Estimates, from a fitted model

compound | ML-estimated energy gap [electron-volts]
Na2TiCu2S4 1.8
LiYS2 3.6
SrBV0.02P0.98O5 5.4
Co0.92Mn0.08Sb3 0.19
TmCuO3 1.5
RbI0.9Cl0.1O3 4.1
Nd3W(BrO2)3 3.3
KMgSbTeCl4 2.4
Tb2ZrS5 1.6
Cs2AgCl2I 3.7
Nd1.98La0.02O3 4.8
Cd3C0.25As0.75O0.396 0.37
Ba4WN4Cl2 (P21/m) 2.7
ZnAg2GeSe4 1.6
TiCu3AgS4 (P-43m) 1.7
Tl2Co6Mo9Se25 0.49